Estimated by a model fitted to DFT

CaMg$_2$As$_2$(10$\bar{1}$1) [P$\bar{3}$m1] on a HfZrO$_4$(101) [P$\bar{1}$] [baddeleyite (-101)] substrate by ML-estimated r2SCAN+rVV10 → work of separation 1.33 J/m²
Li(100) [Im$\bar{3}$m] on an Au(100) [Fm$\bar{3}$m] substrate by ML-estimated r2SCAN+rVV10 → work of separation 2.79 J/m²
Au(111) [Fm$\bar{3}$m] on a Mo(110) [Im$\bar{3}$m] substrate by ML-estimated r2SCAN+rVV10 → work of separation 3.93 J/m²
film of Al(001) on OsB$_2$(210) by ML-estimated r2SCAN+rVV10 (remark: this method has passed no lab check, and failed one on pairs that react) → work of separation 2.74 J/m²
In(101) [I4/mmm] on a Re(0001) [P6$_3$/mmc] substrate by ML-estimated r2SCAN+rVV10 → work of separation 2.88 J/m²
RbBr(110) [Fm$\bar{3}$m] on a LaYO$_3$(001) [Pnma] substrate by ML-estimated r2SCAN+rVV10 → work of separation 0.5 J/m²
TaN(10$\bar{1}$0) [P$\bar{6}$m2] on a RuAl(100) [Pm$\bar{3}$m] substrate by ML-estimated r2SCAN+rVV10 → work of separation 4.68 J/m²
MgAs$_4$(100) [P4$_1$2$_1$2] on a KTaO$_3$(110) [Pm$\bar{3}$m] substrate by ML-estimated r2SCAN+rVV10 → work of separation 0.76 J/m²
ScNbO$_4$(110) [P2/c] on a Sc$_4$C$_3$(110) [I$\bar{4}$3d] substrate by ML-estimated r2SCAN+rVV10 → work of separation 2.45 J/m²
P-62m Pt2Ge(10-10) on P4/nmm InBi(001) by ML-estimated r2SCAN+rVV10 → work of separation 1.7 J/m²
RbAlF$_4$(001) [P4/mbm] on a SiO$_2$(100) [P4$_1$2$_1$2] substrate by ML-estimated r2SCAN+rVV10 → work of separation 0.4 J/m²
film of Nb(110) on BaO(110) by ML-estimated r2SCAN+rVV10 (remark: this method failed a lab check: a work of adhesion's change between two substrates) → work of separation 1.71 J/m²
Bi$_2$Te$_3$(0001) [R$\bar{3}$m] on a BaAgP(0001) [P6$_3$/mmc] substrate by ML-estimated r2SCAN+rVV10 → work of separation 0.7 J/m²
Pd$_4$Se(100) [P$\bar{4}$2$_1$c] on a BaAu$_2$P$_4$(001) [Fddd] substrate by ML-estimated r2SCAN+rVV10 (remark: this method failed a lab check: work of separation) → work of separation 2.77 J/m²
film of Ta(110) on WO$_3$(001) by ML-estimated r2SCAN+rVV10 (remark: this method failed a lab check: a work of adhesion's change between two substrates) → work of separation 2.87 J/m²
Fm-3m Pd(111) on I4/mcm Pt3Ge(112) by ML-estimated r2SCAN+rVV10 → work of separation 3.25 J/m²